| Formula | Method | Remark | Predicted optical gap E_opt from Tauc extrapolation [eV] |
|---|---|---|---|
| glassy As0.48Se0.36S0.16 | ML-r²SCAN with HSE06's shift | a learned potential made the glass; this method failed a lab check | 1.6 |
| amorphous Si80Sr11B9 oxide | ML-r²SCAN with HSE06's shift | a learned potential made the glass; this method failed a lab check | 7.0 |
| glassy In0.38Si0.37Al0.25O1.685 | ML-r²SCAN with HSE06's shift | a learned potential made the glass; this method failed a lab check | 3.8 |
| glassy Sr0.71Y0.2B0.09O1.145 | ML-r²SCAN with HSE06's shift | a learned potential made the glass; this method failed a lab check | 4.2 |
| amorphous Ta91In9 oxide | ML-r²SCAN with HSE06's shift | a learned potential made the glass; this method failed a lab check | 4.6 |
| glassy SiBTaOxNy (Si:B:Ta = 80:10:10, O:N = 90:10) | ML-r²SCAN with HSE06's shift | a learned potential made the glass; this method failed a lab check | 4.9 |
| glassy Sb0.22Te0.14S0.64 | ML-r²SCAN with HSE06's shift | a learned potential made the glass; this method failed a lab check | 1.3 |
| amorphous Ni70Si21Ca9 oxide | ML-r²SCAN with HSE06's shift | a learned potential made the glass; this method failed a lab check | 4.4 |
| glassy Mg0.11Te0.46Se0.43 | ML-r²SCAN with HSE06's shift | a learned potential made the glass; this method failed a lab check | 0.8 |
| amorphous Hf61Si22Al17 oxynitride with 50% N | ML-r²SCAN with HSE06's shift | a learned potential made the glass; this method failed a lab check | 3.6 |
| glassy Si0.37Al0.35Zr0.23Te0.05O1.825 | ML-r²SCAN with HSE06's shift | a learned potential made the glass; this method failed a lab check | 5.3 |
| glassy ZrOxNy (O:N = 74:26) | ML-r²SCAN with HSE06's shift | a learned potential made the glass; this method failed a lab check | 3.4 |
| amorphous As51Te19S30 | ML-r²SCAN with HSE06's shift | a learned potential made the glass; this method failed a lab check | 1.1 |
| amorphous Sb29Ga10Ge6Si55 | ML-r²SCAN with HSE06's shift | a learned potential made the glass; this method failed a lab check | 0.8 |
| amorphous Ni74W26 oxynitride with 35% N | ML-r²SCAN with HSE06's shift | a learned potential made the glass; this method failed a lab check | 3.1 |
| glassy Ag0.11Ge0.15Te0.74 | ML-r²SCAN with HSE06's shift | a learned potential made the glass; this method failed a lab check | 0.4 |
| glassy Ge0.16Te0.65Se0.19 | ML-r²SCAN with HSE06's shift | a learned potential made the glass; this method failed a lab check | 0.7 |
| glassy Ta0.58Ti0.34Sr0.08O2.21 | ML-r²SCAN with HSE06's shift | a learned potential made the glass; this method failed a lab check | 4.3 |
| glassy Sc0.52Hf0.25Al0.23O1.625 | ML-r²SCAN with HSE06's shift | a learned potential made the glass; this method failed a lab check | 5.5 |
| amorphous Ca42Hf39Se19 | ML-r²SCAN with HSE06's shift | a learned potential made the glass; this method failed a lab check | 2.3 |
| glassy Ge0.09Te0.42S0.49 | ML-r²SCAN with HSE06's shift | a learned potential made the glass; this method failed a lab check | 0.9 |
| glassy SiWOxNy (Si:W = 85:15, O:N = 66:34) | ML-r²SCAN with HSE06's shift | a learned potential made the glass; this method failed a lab check | 3.8 |
| amorphous Zr47Si47B6 oxide | ML-r²SCAN with HSE06's shift | a learned potential made the glass; this method failed a lab check | 5.6 |
| glassy Ta0.43Al0.31Ba0.16Y0.1O1.85 | ML-r²SCAN with HSE06's shift | a learned potential made the glass; this method failed a lab check | 5.1 |
| glassy Hf0.39Y0.34Bi0.27O1.695 | ML-r²SCAN with HSE06's shift | a learned potential made the glass; this method failed a lab check | 3.8 |
| glassy Ga0.18As0.02S0.8 | ML-r²SCAN with HSE06's shift | a learned potential made the glass; this method failed a lab check | 2.0 |
| glassy W0.49Ta0.39Ge0.12O2.685 | ML-r²SCAN with HSE06's shift | a learned potential made the glass; this method failed a lab check | 4.1 |
| glassy Sn0.51Ge0.41Si0.08 | ML-r²SCAN with HSE06's shift | a learned potential made the glass; this method failed a lab check | 0.3 |
| amorphous Al66K34 oxide | ML-r²SCAN with HSE06's shift | a learned potential made the glass; this method failed a lab check | 4.9 |
| amorphous Hf63La37 oxynitride with 26% N | ML-r²SCAN with HSE06's shift | a learned potential made the glass; this method failed a lab check | 3.7 |
| amorphous La55Te45 oxide | ML-r²SCAN with HSE06's shift | a learned potential made the glass; this method failed a lab check | 3.8 |
| amorphous Mg63Sb27B10 oxide | ML-r²SCAN with HSE06's shift | a learned potential made the glass; this method failed a lab check | 3.7 |